Formula  Symmetry  Theory  Shear modulus [GPa]
tetragonal Cu$_{8}$Si$_{3}$Sn$_{4}$Y$_{3}$  #129  ML-r²SCAN  49
tetragonal Al$_{3}$In$_{6}$Cu$_{2}$Pd intermetallic  #121  ML-r²SCAN  32.4
orthorhombic FeRu$_{2}$ intermetallic  #63  ML-r²SCAN  128
Sc12Zr35N25  C2/m  ML-PBEsol  95